{"compound": "Pd2Au5V3", "space_group": "P4/mbm", "method": "ML-r2SCAN", "spin polarization of the current [%]": -2}